Surrogate-model predictions

We ran ML-estimated r²SCAN+rVV10 on AlTi<sub>4</sub>N<sub>3</sub>(0001) deposited on 6H SiC(10-10) (remark: this method failed a lab check: work of separation) and found that its ideal work of separation is 5.46 J m⁻².
When MnSb(10-11) deposited on Mg(10-10) is calculated with ML-estimated r²SCAN+rVV10, the ideal work of separation is 1.7 J m⁻².
We ran ML-estimated r²SCAN+rVV10 on MoO<sub>3</sub>(100) deposited on Th<sub>2</sub>N<sub>2</sub>Te(103) and found that its ideal work of separation is 0.96 J m⁻².
When I4/m Ti5Se4(100) on I4/mmm Dy2O2Te(103) is calculated with ML-estimated r²SCAN+rVV10 (remark: this method failed a lab check: work of separation), the ideal work of separation is 0.86 J m⁻².
When LiPd(0001) deposited on Ti<sub>5</sub>Si<sub>3</sub>(0001) is calculated with ML-estimated r²SCAN+rVV10, the ideal work of separation is 3.8 J m⁻².
We ran ML-estimated r²SCAN+rVV10 on CuAu(101) on ZrN(110) (rock salt structure) (remark: this method has passed no lab check, and failed one on pairs that react) and found that its ideal work of separation is 2.82 J m⁻².
We ran ML-estimated r²SCAN+rVV10 on MoSe<sub>2</sub>(0001) deposited on ε-GaSe(0001) and found that its ideal work of separation is 0.28 J m⁻².
When P63/mmc Zr(10-10) on Fm-3m Cs2PbCl6(100) is calculated with ML-estimated r²SCAN+rVV10 (remark: this method failed a lab check: work of separation), the ideal work of separation is 1.62 J m⁻².